glassy Ga19.6In15.7Ge3.9O60.8; ML-DFT (r2SCAN) (remark: a learned potential made the glass); static k value 13
ZnSeTe (Te content 31.25%)/AlAsSb (Sb content 12.5%) heterostructure on GaAs(001); ML-HSE06 with spin–orbit coupling (remark: this method failed a lab check); Ec(second layer) - Ec(first layer) 0.0 eV
SrCa24Zn3Ni4O32 (space group I4/mmm); ML-r2SCAN+U; bulk modulus K 125 GPa
Ge5Si11 (space group P1, No. 1), Ga on the Ge site; ML-hybrid DFT (HSE06) (remark: further charges may be stable); (0/-1) level relative to the valence band maximum 0.0 eV
CuTiO3 (copper titanate) (space group Pmma, No. 51), one copper and one titanium atom with their lattice sites swapped, charge: 0; ML-r2SCAN+rVV10; total energy change on exchanging the positions of two nearby atoms 1.3 eV
TiV3O8 (space group P2_1/m, No. 11), (001)-oriented surface, from the bulk band edges; ML-r2SCAN+U; ionization energy 6.2 eV
ZrNbAl6 (space group P4/mmm, No. 123); ML-r2SCAN+rVV10, from the Fermi surface; ⟨ωp⟩ 2.9 eV
BaCd3Se4 (space group P-43m, No. 215); ML-DFT (r2SCAN); ion-clamped dielectric constant (r²SCAN) 5.9
Cs2Rb3Sb5F30 (space group P2_1/c, No. 14); ML-DFT (r2SCAN); hole eff. mass 48 m_e
Ag3YTe3 (space group R-3); ML-DFT (r2SCAN); ion-clamped dielectric constant (r²SCAN) 10
Cu3In (space group P6_3/mmc, No. 194); ML-r2SCAN, quasi-harmonic to first order; average linear CTE at 300 K (r2SCAN) 18 ppm/°C
GeV2O7 (space group Pa-3, No. 205); ML-hybrid DFT (HSE06); optical dielectric constant 3.6